Surrogate-model predictions for real and hypothetical materials:

[ML-r²SCAN+rVV10 with HSE06 band edges] LiCl(100) [Fm3̄m]/LaSeF(0001) [P6₃/mmc] heterointerface: valence band offset of LiCl with respect to LaSeF = -2.56 eV
[ML-r²SCAN+rVV10 with HSE06 band edges] SrN₆(011) [Fddd]/Mg₂Ge(110) [Fm3̄m] heterointerface: valence band offset of SrN₆ with respect to Mg₂Ge = -3.63 eV
[ML-r²SCAN+rVV10 with HSE06 band edges] LuNiSb(110) [F4̄3m]/Se(101̄0) [P3₁21] heterointerface: valence band offset of LuNiSb with respect to Se = 0.45 eV
[ML-r²SCAN+rVV10 with HSE06 band edges] P63/mmc WS2(0001) on Pbcn AlTaO4(010): valence band offset of WS₂ with respect to AlTaO₄ = 2.00 eV
[ML-r²SCAN+rVV10 with HSE06 band edges] R-3m NaYS2(10-14) on F-43m GaAs(111)B: valence band offset of NaYS₂ with respect to GaAs = -2.04 eV
[ML-r²SCAN+rVV10 with HSE06 band edges] AlGaAs₂(112) [P4̄m2] [zincblende (110)]/Ca₂Nb₂O₇(110) [Fd3̄m] heterointerface: valence band offset of AlGaAs₂ with respect to Ca₂Nb₂O₇ = 2.06 eV
[ML-r²SCAN+rVV10 with HSE06 band edges] Ba₂ZrO₄(001) [I4/mmm]/Gd₂Sn₂O₇(110) [Fd3̄m] heterointerface (remark: 4f levels left out): valence band offset of Ba₂ZrO₄ with respect to Gd₂Sn₂O₇ = 0.84 eV
[ML-r²SCAN+rVV10 with HSE06 band edges] ZnGeN₂(100) [Pna2₁]/TiCoSb(110) [F4̄3m] heterointerface: valence band offset of ZnGeN₂ with respect to TiCoSb = -1.29 eV
[ML-r²SCAN+rVV10 with HSE06 band edges] HfSe₃(101̄) [P2₁/m]/SrS(100) [Fm3̄m] heterointerface: valence band offset of HfSe₃ with respect to SrS = 0.93 eV
[ML-r²SCAN+rVV10 with HSE06 band edges] NaYS₂(0001) [R3̄m]/Na₂Se(111) [Fm3̄m] heterointerface, coincidence cell 2: valence band offset of NaYS₂ with respect to Na₂Se = -0.61 eV
[ML-r²SCAN+rVV10 with HSE06 band edges] ScNbO₄(110) [P2/c]/OsSb₂(010) [Pnnm] heterointerface: valence band offset of ScNbO₄ with respect to OsSb₂ = -3.19 eV
[ML-r²SCAN+rVV10 with HSE06 band edges] Sb₂Te₂Se(0001) [R3̄m]/Y₃TaO₇(100) [C222₁] heterointerface: valence band offset of Sb₂Te₂Se with respect to Y₃TaO₇ = 1.67 eV
[ML-r²SCAN+rVV10 with HSE06 band edges] SnF₄(001) [I4/mmm]/LaAsTe(101) [Pnma] heterointerface: valence band offset of SnF₄ with respect to LaAsTe = -5.48 eV
[ML-r²SCAN+rVV10 with HSE06 band edges] Si₂CN₄(100) [Aea2]/TlF(100) [Pbcm] heterointerface: valence band offset of Si₂CN₄ with respect to TlF = -0.70 eV
[ML-r²SCAN+rVV10 with HSE06 band edges] Immm RbTe(101) on Fm-3m SrCl2(111), fit 3: valence band offset of RbTe with respect to SrCl₂ = 3.60 eV
[ML-r²SCAN+rVV10 with HSE06 band edges] R-3m CdCl2(0001) on P63mc CdS(10-10): valence band offset of CdCl₂ with respect to CdS = -2.30 eV
[ML-r²SCAN+rVV10 with HSE06 band edges] Sr₃P₂O₈(011̄5) [R3̄m]/ZrO₂(110) [Pca2₁] heterointerface: valence band offset of Sr₃P₂O₈ with respect to ZrO₂ = -0.62 eV
[ML-r²SCAN+rVV10 with HSE06 band edges] AgAlS₂(103) [I4̄2d]/SiO₂(101̄0) [P3₂21] heterointerface: valence band offset of AgAlS₂ with respect to SiO₂ = 3.07 eV
[ML-r²SCAN+rVV10 with HSE06 band edges] Fm-3m NaCl(110) on I41/a HfGeO4(001): valence band offset of NaCl with respect to HfGeO₄ = 0.41 eV
[ML-r²SCAN+rVV10 with HSE06 band edges] Zn₂SnO₄(001) [Imma] [spinel (100)]/BaZrO₃(110) [Pm3̄m] heterointerface: valence band offset of Zn₂SnO₄ with respect to BaZrO₃ = 0.26 eV
[ML-r²SCAN+rVV10 with HSE06 band edges] Ba₄As₂O(001) [I4/mmm]/Sr₂Ge(001) [Pnma] heterointerface: valence band offset of Ba₄As₂O with respect to Sr₂Ge = -0.97 eV
[ML-r²SCAN+rVV10 with HSE06 band edges] ZnSe₂(100) [Pa3̄]/AlAs(110) [F4̄3m] heterointerface: valence band offset of ZnSe₂ with respect to AlAs = 0.23 eV
[ML-r²SCAN+rVV10 with HSE06 band edges] P-4m2 InGaSb2(001) [zincblende (100)] on F-43m AlAs(100): valence band offset of InGaSb₂ with respect to AlAs = 1.04 eV
[ML-r²SCAN+rVV10 with HSE06 band edges] CsF(100) [Fm3̄m]/MgTi₂O₅(110) [Cmcm] heterointerface: valence band offset of CsF with respect to MgTi₂O₅ = -1.35 eV